Calculated results with some random noise added

monoclinic HfO2, Ba atom occupying a Hf site paired with Sc at a Hf site by approximate HSE06 (remark: the host may rearrange around Ba_Hf–Sc_Hf(-1)) → energy of the -1/-3 transition above the valence band top 2.07 eV
alpha-Al2O3 (R-3c), Cl_O-V_O complex by approximate HSE06 → transition level above valence band (+3/+2) 3.48 eV